These calculated values have been blurred a little, so none is exact

α-Al2O3, V_O-V_O pair by approximate HSE06 => energy lowering upon pairing, v_O(+1) + v_O(+1) → v_O–v_O(+2) 0 eV
diamond, 1NN complex of a vacancy left by a missing C atom with an empty C lattice site by approximate HSE06 => binding energy (positive if they attract) (v_C(0) + v_C(0) → v_C–v_C(0)) 4.06 eV
HfZrO4 (space group Pc), Al on Hf's site next to Sc on Hf's site, an ordered alloy by approximate HSE06 => binding energy of the pair in charge state -2 -0.06 eV
low quartz (SiO2), 1NN complex of substitutional Mg on the Si site with B occupying one Si site by approximate HSE06 (remark: the host may rearrange around B_Si–Mg_Si(+2); the host may rearrange around Mg_Si(+1); a lower state of Mg_Si(+1) may be missing) => binding energy at E_F = the valence band's top 1.62 eV
In0.5Ga0.5As, with In and Ga in alternate (001) planes (the real alloy is mostly random), vacancy on the arsenic site beside a zinc atom occupying a gallium site by approximate HSE06 => Fermi-level-dependent binding energy at the conduction band's bottom 0.76 eV
bulk 2H-WS2, substitutional O on the S sublattice next to a H interstitial by approximate HSE06 => binding energy associated with O_S(0) + H_i(+1) → O_S–H_i(+1) 1.05 eV
diamond cubic Si (space group Fd-3m), Ge at a site normally held by Si adjacent to the Au-on-Si substitution by approximate HSE06 => binding energy for all-neutral constituents 0.05 eV
β-SiC, complex of one Al atom in place of a host Si atom and P occupying one Si site at nearest-neighbour separation by approximate HSE06 => binding energy for E_F pinned at the conduction band's bottom -0.1 eV
zinc-blende GaAs (space group F-43m), Ga_As-Ga_As complex by approximate HSE06 => binding energy (positive if they attract) (Ga_As(+1) + Ga_As(+1) → Ga_As–Ga_As(+2)) 0.57 eV
wurtzite GaN (space group P63mc), empty Ga lattice site and substitutional P on the N site side by side by approximate HSE06 (remark: P_N–v_Ga can rearrange into a lower defect) => complex binding energy with E_F at the conduction band's bottom 1.47 eV
wurtzite ZnO, Cu on Zn's site next to interstitial Zn by approximate HSE06 => binding energy for all-neutral constituents 2.38 eV
2H-WSe2 (space group P63/mmc), P occupying one Se site as a nearest neighbour of the W vacancy by approximate HSE06 (remark: P_Se–v_W can rearrange into a lower defect) => complex binding energy, P_Se(-1) + v_W(-1) → P_Se–v_W(-2) 0.19 eV
HfSiO4 (space group I41/amd), 1NN complex of a vacancy on the Si sublattice with P occupying one Si site by approximate HSE06 (remark: P_Si–v_Si(+1) can rearrange into a lower defect; P_Si–v_Si can rearrange into a lower defect; v_Si(0) can rearrange into a lower defect; v_Si can rearrange into a lower defect) => charge-conserving binding energy for P_Si(+1) + v_Si(0) → P_Si–v_Si(+1) 0 eV
polar orthorhombic HfO2, Mg_Hf-Y_Hf complex by approximate HSE06 => association energy for Mg_Hf(-2) + Y_Hf(-1) → Mg_Hf–Y_Hf(-3) -0.25 eV
monoclinic Ga2O3, F_O-Sn_Ga pair by approximate HSE06 => binding energy for E_F pinned at mid-gap -1.08 eV
anatase TiO2, 1NN complex of one Nb atom in place of a host Ti atom with Al substituting for Ti by approximate HSE06 => fixed-charge binding energy (q = 0) 0.05 eV
InGaZnO4 (space group P2/m), 1NN complex of an empty Zn lattice site with one N atom in place of a host O atom, an ordered alloy by approximate HSE06 (remark: N_O–v_Zn(+2) can rearrange into a lower defect; the host may rearrange around N_O–v_Zn(+2); N_O–v_Zn can rearrange into a lower defect; N_O(+4) may not be converged) => binding energy (positive if they attract) (N_O(+4) + v_Zn(-2) → N_O–v_Zn(+2)) 4.82 eV
zinc-blende ZnS, Ag_Zn-Na_Zn complex by approximate HSE06 (remark: the host may rearrange around Ag_Zn–Na_Zn(+1)) => binding energy for Ag_Zn(+1) + Na_Zn(-1) + h⁺ → Ag_Zn–Na_Zn(+1) 0.94 eV
wurtzite AlN (space group P63mc), interstitial H atom as a nearest neighbour of Li on the Al sublattice by approximate HSE06 => binding energy (positive if they attract) (Li_Al(-1) + H_i(+1) → Li_Al–H_i(0)) 2.27 eV
β-Si3N4, vacancy on the Si sublattice and the O-on-N substitution side by side by approximate HSE06 (remark: the host may rearrange around O_N–v_Si(-1); O_N–v_Si can rearrange into a lower defect; v_Si can rearrange into a lower defect) => defect-pair binding energy for O_N(+1) + v_Si(-2) → O_N–v_Si(-1) 3.15 eV
germanium, complex of P replacing a Ge atom and a V_Ge vacancy by approximate HSE06 => charge-neutral pair binding energy 1.22 eV
zinc-blende InP (space group F-43m), Sn occupying one In site with one Se atom in place of a host P atom as its nearest neighbour by approximate HSE06 => binding energy (positive if they attract) (Se_P(+1) + Sn_In(+1) + e⁻ → Se_P–Sn_In(+1)) -0.55 eV
wurtzite BeO, one H atom in an interstitial position next to an interstitial H atom by approximate HSE06 => equilibrium binding energy at the valence band's top -0.67 eV
cubic Sc2O3, H interstitial beside the Sc vacancy by approximate HSE06 (remark: the host may rearrange around v_Sc–H_i(+1)) => association energy for v_Sc(0) + H_i(+1) → v_Sc–H_i(+1) 1.16 eV